Estimates, from a fitted model

# ML-estimated direct energy gap [eV]; ML-estimated bulk modulus B [GPa]; ML-estimated enthalpy of formation from the elements [eV/atom]
Sm0.61In0.39P | 1.2 79 -1.15
Hf5S2BrN5 | 3.0 140 -1.92
TaK3Se4 (tantalum potassium selenide) | 2.8 16 -1.27
LaMoN3 (lanthanum molybdenum nitride) | 1.9 160 -1.05
Co4SiC4 | 0.67 220 0.03
LiCl0.7Br0.3 | 7.7 32 -2.03
Sn0.99Ge0.01Se | 1.0 33 -0.45
Ca7ZrMo2N10 (calcium zirconium molybdenum nitride) | 2.7 90 -1.21